According to ML-r2SCAN meta-GGA, La₄GaBi₂ (P2₁/m) has a predicted band gap of 0.00 eV. At the ML-DFT (PBEsol) level, LaTiCrFe2P3 (I-4m2) shows a predicted band gap of 0.00 eV.